Machine-learning estimates, not calculations

compound & case & theory & result \\
\hline
HfO2 & +2 state of diffusing Mn interstitials, polar orthorhombic & surrogate HSE06 & migration barrier 2.86 eV \\
4H-SiC & B in place of one C atom paired with Ge at a C site & surrogate HSE06 & binding energy (positive if they attract) (between neutral defects) 0.64 eV \\